Formula & Space group & Theory & Ordinary index no at 589 nm (E ⊥ c) \\
\hline
ZnMnIn4Se8 & P-4 & ML-r2SCAN+rVV10 shifted to the HSE06 gap & 2.9 \\
Fr3GaBi2O6 & P-3m1 & ML-r2SCAN+rVV10 shifted to the HSE06 gap & 2.1 \\